amorphous 36.1Ga2O3-63.9SnO2 (mol%) by ML-r²SCAN+rVV10 (remark: a learned potential made the glass) => dens. 6.0 g/cc
CsGaP2 in P-421m, (101) facet by ML-r²SCAN+rVV10 => surface energy 0.4 J/m^2